ML-r²SCAN+U gives a (001)-oriented Ca(BF4)F surface (C2/c, No. 15) (from the bulk band edges) an IP of 9.8 eV.